# Approximate values from a learned model for possibly hypothetical materials (not simulated directly)

ML-r2SCAN+rVV10 run on CsLiPuBr5 (C2/c) finished: electron effective mass = 23.4 m_e
ML-r2SCAN+rVV10 run on Cs2LiN (Cmcm) finished: electron effective mass = 0.38 m_e
ML-r2SCAN+U run on TiTlO3 (C2/c) finished: electron effective mass = 0.99 m_e
ML-r²SCAN run on Na3B7O12 (P-1) finished: electron effective mass = 0.64 m_e
ML-r2SCAN+rVV10 run on Na3P3O9·6H2O (P-1) finished: electron effective mass = 0.53 m_e
ML-r²SCAN run on CuSc7O12 (R3) finished: electron effective mass = 20.1 m_e
ML-r2SCAN+rVV10 run on YCuMgTe3 (P-3m1) finished: electron effective mass = 0.49 m_e
ML-r2SCAN+U run on vanadium(II) phosphate (P4_332) finished: electron effective mass = 1.33 m_e
ML-r2SCAN+U run on NiFeInO4 (Pc) finished: electron effective mass = 4.2 m_e
ML-r²SCAN run on Sr2LaAgF8 (P2_13) finished: electron effective mass = 0.75 m_e
ML-r2SCAN+rVV10 run on MgZn4SiSn3O13 (P312) finished: electron effective mass = 0.30 m_e
ML-r²SCAN run on Sc3BTe6As2Se3 (R3) finished: electron effective mass = 0.78 m_e
ML-r²SCAN run on Mg10(VO4)6(CO3) (P1) finished: electron effective mass = 26.7 m_e
ML-r²SCAN run on RaWO4 (I4_1/a) finished: electron effective mass = 1.94 m_e
ML-r2SCAN+U run on CaLuO2I (C2/m) finished: electron effective mass = 0.59 m_e
ML-r2SCAN+rVV10 run on C3K7N2NaO5 (P212121) finished: electron effective mass = 2.9 m_e
ML-r²SCAN run on K2C3O5N4 (P2_1/c) finished: electron effective mass = 9.4 m_e
ML-r2SCAN+rVV10 run on CuGaHfTe3 (P2_1/m) finished: electron effective mass = 0.45 m_e
ML-r2SCAN+rVV10 run on Cs2KIrPb2Se5 (P6_3/mmc) finished: electron effective mass = 0.48 m_e
ML-r²SCAN run on CaGe4O9 (I4/mcm) finished: electron effective mass = 0.37 m_e
ML-r²SCAN run on NaCdMoO4(OH) (Pnma) finished: electron effective mass = 2.52 m_e
ML-r²SCAN run on SbAsTe2S (R3m) finished: electron effective mass = 0.166 m_e
ML-r²SCAN run on SrAgSbO3 (P2_1/m) finished: electron effective mass = 0.85 m_e
ML-r²SCAN run on In2SnS4 (C2/m) finished: electron effective mass = 0.33 m_e
ML-r2SCAN+rVV10 run on KLi2PS4 (P-1) finished: electron effective mass = 1.01 m_e
ML-r²SCAN run on Cs4Bi3O2F15 (Pmm2) finished: electron effective mass = 1.30 m_e
ML-r2SCAN+rVV10 run on NaInPaCl6 (P-31c) finished: electron effective mass = 33 m_e
ML-r²SCAN run on NiCo3Sc8Se16 (R3m) finished: electron effective mass = 2.18 m_e
ML-r²SCAN run on Sr2ZnSeS5 (Cmc2_1) finished: electron effective mass = 0.41 m_e
ML-HSE06 with spin-orbit coupling where it matters, over all directions run on Cs3NbTeS3 (P-31m), carriers: electrons finished: electron effective mass = 1.82 m_e
ML-r²SCAN run on Li2Ba2SbP (P-6m2) finished: electron effective mass = 0.49 m_e
ML-r2SCAN+rVV10 run on NH4Al(InH4)4 (Fddd) finished: electron effective mass = 0.53 m_e